Q: What does ML-r2SCAN give for Zr12Zn3Al in P4/mmm?
A: The D(EF) is 0.82 per eV per atom.

Q: What does ML-r2SCAN give for ScTiPbC in P63mc?
A: The D(EF) is 0.300 per eV per atom.

Task: estimate the ML-r2SCAN result for ScNi6Zr8 in R-3.
Answer: D(EF) 0.77 per eV per atom

Q: What does ML-r2SCAN give for Ba2GaSn3 in P3m1?
A: The D(EF) is 0.416 per eV per atom.

Task: estimate the ML-r2SCAN result for La11Al21Ga12Sn2Au in C2/m.
Answer: D(EF) 0.314 per eV per atom

Task: estimate the ML-r2SCAN result for Al6SiPt3N in Amm2.
Answer: D(EF) 0.271 per eV per atom

Task: estimate the ML-r2SCAN+rVV10 result for In12BSb3Te6Se2 in P-6m2.
Answer: D(EF) 0.149 per eV per atom

Task: estimate the ML-r2SCAN result for Zn7IrRh2 in P3m1.
Answer: D(EF) 0.313 per eV per atom

Q: What does ML-r2SCAN give for Sc3Ti2Ga15Pd60 in C2?
A: The D(EF) is 0.432 per eV per atom.

Q: What does ML-r2SCAN give for Zr2Ru2Pd in P4/mbm?
A: The D(EF) is 0.573 per eV per atom.

Task: estimate the ML-r2SCAN result for Ca2Pt3Y in Imm2.
Answer: D(EF) 0.361 per eV per atom

Q: What does ML-r2SCAN give for Ti3Ni2VGa3 in P-62m?
A: The D(EF) is 0.555 per eV per atom.

Q: What does ML-r2SCAN give for Al2VNi15Sn2 in I4/mmm?
A: The D(EF) is 0.504 per eV per atom.

Q: What does ML-r2SCAN give for Ba6AsPd5 in C2/m?
A: The D(EF) is 0.437 per eV per atom.

Task: estimate the ML-r2SCAN result for Y2Zr5Sc9Ti4Zn2 in P4/mmm.
Answer: D(EF) 1.00 per eV per atom

Q: What does ML-r2SCAN give for Cu6RhO8 in P-1?
A: The D(EF) is 0.183 per eV per atom.